Machine-learning estimates, not calculations

formula & space group & system & method & result \\
\hline
monoclinic HfO2 & - & Te on O's site next to interstitial F & surrogate HSE06 & binding energy of the +5 complex 2.76 eV \\
diamond cubic Si & Fd-3m & S_Si-F_i complex & ML-predicted HSE06 & binding energy for all-neutral constituents 1.86 eV \\
monoclinic ZrO2 & - & substitutional Mg on the Zr site paired with a single Lu atom replacing Zr at nearest-neighbour distance & ML-HSE06 & E_B (neutral) 0.9 eV \\
bixbyite In2O3 & Ia-3 & Sn substituting for In immediately neighbouring Be at a site normally held by In & ML-predicted HSE06 & Fermi-level-dependent binding energy at mid-gap 0.43 eV \\
InGaZnO4 & P2/m & complex of Ca on the In sublattice and substitutional Ga on the Zn site at nearest-neighbour separation, an ordered alloy & surrogate HSE06 & binding energy of the complex formed via Ca_In(-1) + Ga_Zn(+1) → Ca_In–Ga_Zn(0) 0.36 eV \\
alpha-GaN & - & F_i defect paired with the Na_Ga substitutional defect at nearest-neighbour distance & ML-estimated HSE06 & binding energy (positive if they attract) (Na_Ga(-1) + F_i(-1) → Na_Ga–F_i(-2)) 0.79 eV \\
HfZrO4 & Pc & As substituting for O next to a Be_i interstitial, an ordered alloy & ML-HSE06 & binding energy for E_F pinned at mid-gap 0.91 eV \\
wurtzite ZnO & - & 1NN complex of the Al_Zn substitutional defect with Re on the Zn sublattice & ML-predicted HSE06 & binding energy for E_F pinned at mid-gap -0.92 eV \\
cassiterite (SnO2) & - & tin-site arsenic neighboring an interstitial vanadium atom & surrogate hybrid DFT (HSE06) & binding energy (energy cost of separating the pair) for As_{Sn}^• + vanadium_{i}^× ⇌ (As_{Sn}–vanadium_{i})^• 1.54 eV \\
bulk hexagonal BN & - & Se at a site normally held by N in the first coordination shell of I occupying one N site & ML-HSE06 & E_B (neutral) 0.42 eV \\
β-Ga2O3 & - & nearest-neighbor pair of beryllium on the gallium site and boron at a gallium site & ML-predicted HSE06 & energy released by the reaction B_Ga(0) + Be_Ga(0) → B_Ga–Be_Ga(0) 0.19 eV \\
zinc-blende GaAs & - & Ti on Ga's site next to interstitial Fe & ML-HSE06 & defect-pair binding energy for Ti_Ga(+1) + Fe_i(+1) → Ti_Ga–Fe_i(+2) -0.21 eV \\
2H-MoS2 & P63/mmc & nearest-neighbor pair of a Si atom occupying a Mo site and an In atom occupying a Mo site & ML-HSE06 & binding energy in the neutral charge state 0.33 eV \\
Si2N2O & Cmc21 & single Mo atom replacing Si directly beside interstitial Na & estimated HSE06 & energy gain upon Mo_Si(0) + Na_i(+1) → Mo_Si–Na_i(+1) 0.38 eV \\
3C-SiC & F-43m & nearest-neighbour configuration of one N atom in place of a host C atom and K at an interstitial site & ML-HSE06 & binding energy (positive if they attract) (N_C(+1) + K_i(+1) + 2 e⁻ → N_C–K_i(0)) -0.16 eV \\
zinc-blende InP & F-43m & F in place of one P atom next to N in place of one P atom & ML-HSE06 & neutral complex dissociation energy 0.4 eV \\
quartz-type GeO2 & - & Ni on Ge's site next to Te on O's site & ML-HSE06 & association energy for Ni_Ge(0) + Te_O(+3) → Ni_Ge–Te_O(+3) 3.78 eV \\
bixbyite Y2O3 & - & 1NN complex of substitutional C on the O site with the Cu interstitial & surrogate HSE06 & energy released by the reaction C_O(+4) + Cu_i(+1) → C_O–Cu_i(+5) -0.32 eV \\
wurtzite AlN & - & nearest-neighbour pair of In substituting for Al and an extra Mn atom between lattice sites & surrogate HSE06 & fixed-charge binding energy for In_Al(0) + Mn_i(+3) → In_Al–Mn_i(+3) 0.03 eV \\
zinc-blende GaSb & F-43m & K_Ga-Si_Ga complex & surrogate HSE06 & binding energy when E_F lies at the conduction band's bottom 0.61 eV \\